A fitted model's guesses for real and hypothetical materials.

Q: What does ML-r2SCAN give for Au3Zn on InGaP2(110)?
A: The interfacial energy σ is 0.49 J m⁻².

Q: What does ML-r2SCAN give for Ni alloyed with Y (T = 450 K)?
A: The GB segregation free energy is -1.70 eV.